Machine-learning estimates, not calculations

Formula, Functional, Work of separation [J/m^2]
Pnma Ru2Si(100)/P63/mmc Sr(10-10), estimated r2SCAN+rVV10, 2.74
Pm-3m YMg(110)/P6/mmm LaGa2(0001), estimated r2SCAN+rVV10, 2.58